## Ru in P6₃/mmc, dilute solid solution of aluminum
ML-r2SCAN results
heat of solution from its element: -0.64 eV

## Cu in Fm-3m, dilute Bi solute
ML-r2SCAN results
heat of solution from its element: 1.93 eV

## Ti in P6₃/mmc, dilute solid solution of silver
ML-r2SCAN results
heat of solution from its element: 0.43 eV

## omega-Hf, dilute solid solution of manganese
ML-r2SCAN results
heat of solution from its element: 0.48 eV